Surrogate-model predictions

compound & system & functional & remark & result \\
\hline
zinc-blende SiGe & defect pair of iodine at the germanium position and boron at the germanium position, ordered arrangement of the alloy atoms & surrogate HSE06 & shallow levels aren't counted & trap level E$_t$ − E$_v$ (+1/0) 0.75 eV \\
4H-SiC & defect pair of an iron interstitial defect and indium at the carbon position & estimated HSE06 & - & binding energy for In$_\text{C}^{-1}$ + Fe$_\text{i}^{+1}$ ⇌ (In$_\text{C}$–Fe$_\text{i}$)$^{0}$ (isolated defects minus complex) 1 eV \\
w-AlN & defect pair of zinc at the aluminum position and arsenic at the nitrogen position & ML-HSE06 & - & binding energy for Fermi level in the middle of the gap (isolated defects minus complex) 0.24 eV \\
β-Si$_3$N$_4$ & defect pair of a manganese interstitial defect and carbon at the silicon position & estimated HSE06 & - & binding energy for C$_\text{Si}^{-2}$ + Mn$_\text{i}^{-1}$ ⇌ (C$_\text{Si}$–Mn$_\text{i}$)$^{-3}$ (isolated defects minus complex) 2.95 eV \\